Machine-learning estimates, not calculations

interface between Pb(111) and W5Si3(101) by estimated r2SCAN+rVV10 (remark: this method has passed no lab check, and failed one on pairs that react) -> ideal work of separation 1.82 J/m2
Pm-3n Nb3Pt(111) on Pm-3m TmIn3(111) by estimated r2SCAN+rVV10 -> ideal work of separation 3 J/m2
P63/mmc Ti2InN(0001) on Pnma Ir2Si(001) by estimated r2SCAN+rVV10 -> ideal work of separation 5.56 J/m2
F-43m BeTe(110) on Pnnm RuSb2(110) by estimated r2SCAN+rVV10 -> ideal work of separation 0.46 J/m2
hexagonal Mg(0001)/cubic Cr(110) stack by estimated r2SCAN+rVV10 -> ideal work of separation 2.55 J/m2
cubic GaSb(110)/tetragonal AlInAs2(112) [zincblende (110)] stack by estimated r2SCAN+rVV10 -> ideal work of separation 1.48 J/m2
tetragonal Ti5Si4(100)/hexagonal Mg(0001) stack by estimated r2SCAN+rVV10 -> ideal work of separation 1.88 J/m2
tetragonal MnIr(110)/tetragonal Ag2BaGeS4(100) stack by estimated r2SCAN+rVV10 (remark: this method failed a lab check: work of separation) -> ideal work of separation 1.9 J/m2
cubic AuZn(110)/cubic LaSn3(110) stack by estimated r2SCAN+rVV10 -> ideal work of separation 1.71 J/m2
hexagonal Mg(10-10)/cubic Ge(100) stack by estimated r2SCAN+rVV10 (remark: this method failed a lab check: work of separation) -> ideal work of separation 1.45 J/m2
Pnma Co2Si(001) on P42/mnm MnO2(110) by estimated r2SCAN+rVV10 (remark: this method failed a lab check: work of separation) -> ideal work of separation 2.2 J/m2
cubic FeNi3(110)/monoclinic CuAl(11-2) stack by estimated r2SCAN+rVV10 -> ideal work of separation 4.07 J/m2
F-43m BeTe(111)B on P-3m1 MgBr2(0001) by estimated r2SCAN+rVV10 -> ideal work of separation 0.21 J/m2
cubic VTc(110)/cubic TiRe(111) stack by estimated r2SCAN+rVV10 -> ideal work of separation 5.19 J/m2
tetragonal HfO2(100)/orthorhombic FeP2(010) stack by estimated r2SCAN+rVV10 -> ideal work of separation 1.57 J/m2
P63/mmc InGaO3(0001) on I41/amd ZrSiO4(100) by estimated r2SCAN+rVV10 -> ideal work of separation 1.04 J/m2